MnAl2As2O7 in C2221 was studied in ML-r²SCAN, where its hole effective mass m$_{h}$* equals 12.0 m_e. SrSbO(PO$_{4}$) in P$\bar{1}$, #2 was studied in ML-r²SCAN, where its hole effective mass m$_{h}$* equals 1.68 m_e. Within ML-r²SCAN, DyCl$_{3}$ in P6$_{3}$/m, #176 is found to have a hole effective mass m$_{h}$* of 1.97 m_e. Within ML-r2SCAN+rVV10, C$_{18}$H$_{11}$BrCl$_{2}$N$_{2}$O in P$\bar{1}$, #2 is found to have a hole effective mass m$_{h}$* of 7.8 m_e. Sr$_{2}$CaH$_{6}$ in P$\bar{6}$2m, #189 was studied in ML-r²SCAN, where its hole effective mass m$_{h}$* equals 0.96 m_e. GaTiVO6 in P42nm was studied in ML-r²SCAN, where its hole effective mass m$_{h}$* equals 1.64 m_e. RbCsTl2I4 in P2/m was studied in ML-r2SCAN+rVV10, where its hole effective mass m$_{h}$* equals 1.70 m_e. C$_{10}$H$_{10}$CoF$_{6}$O$_{5}$ in P4$_{1}$, #76 was studied in ML-r2SCAN+rVV10, where its hole effective mass m$_{h}$* equals 38 m_e. Within ML-r2SCAN+rVV10, In(O2)F2 in P-1 is found to have a hole effective mass m$_{h}$* of 12.7 m_e. Within ML-r2SCAN+rVV10, Rb6As8Se11 in Fm-3m is found to have a hole effective mass m$_{h}$* of 2.52 m_e. Within ML-r2SCAN+rVV10, Ca$_{3}$SbP in Pmmn, #59 is found to have a hole effective mass m$_{h}$* of 0.53 m_e. Within ML-r2SCAN+U, V3Cr2O8 in C2221 is found to have a hole effective mass m$_{h}$* of 5.7 m_e. Within ML-r²SCAN, Fe$_{3}$O$_{4}$Cl in Cc, #9 is found to have a hole effective mass m$_{h}$* of 3.8 m_e. V$_{3}$GaAs$_{3}$O$_{15}$ in C2, #5 was studied in ML-r2SCAN+U, where its hole effective mass m$_{h}$* equals 15.0 m_e. Within ML-r2SCAN+rVV10, Cs$_{16}$CdSn$_{8}$Hg$_{7}$Se$_{32}$ in P2$_{1}$/m, #11 is found to have a hole effective mass m$_{h}$* of 3.8 m_e. Within ML-r²SCAN, Ag$_{2}$B$_{4}$PtW$_{3}$O$_{18}$ in C2/m, #12 is found to have a hole effective mass m$_{h}$* of 6.5 m_e. Within ML-r²SCAN, LiSrSe2 in P21/c is found to have a hole effective mass m$_{h}$* of 0.85 m_e. Within ML-r2SCAN+U, Ba5Ti2NiPoO14 in C2/m is found to have a hole effective mass m$_{h}$* of 3.4 m_e. BaCaYInTe$_{4}$ in P2/m, #10 was studied in ML-r²SCAN, where its hole effective mass m$_{h}$* equals 0.41 m_e. Within ML-r²SCAN, RbCuZnS$_{2}$ in Cmme, #67 is found to have a hole effective mass m$_{h}$* of 1.14 m_e. K$_{3}$GaSb$_{2}$ in Ibam, #72 was studied in ML-r2SCAN+rVV10, where its hole effective mass m$_{h}$* equals 1.70 m_e. FeCrGeO6 in Fdd2 was studied in ML-r2SCAN+U, where its hole effective mass m$_{h}$* equals 2.70 m_e. Ba$_{3}$H$_{2}$F$_{4}$ in C2, #5 was studied in ML-HSE06 with spin-orbit coupling where it matters, averaged at 300 K, over all directions, where its avg. m$_{h}$* at the HSE06 level equals 4.8 m_e. BiNF$_{3}$ in C2/c, #15 was studied in ML-r²SCAN, where its hole effective mass m$_{h}$* equals 6.6 m_e. Within ML-r2SCAN+U, K$_{3}$Tm(PO$_{4}$)$_{2}$ in P2$_{1}$/m, #11 is found to have a hole effective mass m$_{h}$* of 9.8 m_e. SrYGaB$_{2}$O$_{7}$ in P1, #1 was studied in ML-r2SCAN+rVV10, where its hole effective mass m$_{h}$* equals 4.9 m_e. Sc2Ti2S7 in Fd-3m was studied in ML-r²SCAN, where its hole effective mass m$_{h}$* equals 0.49 m_e. CsInF$_{4}$ in C2/c, #15 was studied in ML-r²SCAN, where its hole effective mass m$_{h}$* equals 7.9 m_e. Within ML-r2SCAN+U, Y$_{2}$SVO$_{8}$ in F222, #22 is found to have a hole effective mass m$_{h}$* of 11.6 m_e. HgAgBr2 in R-3m was studied in ML-r2SCAN+rVV10, where its hole effective mass m$_{h}$* equals 0.94 m_e. Na$_{4}$OAt$_{2}$ in I4/mmm, #139 was studied in ML-r2SCAN+rVV10, where its hole effective mass m$_{h}$* equals 3.9 m_e. Fr$_{3}$Rb$_{2}$AtO$_{6}$ in C2/m, #12 was studied in ML-r²SCAN, where its hole effective mass m$_{h}$* equals 6.3 m_e.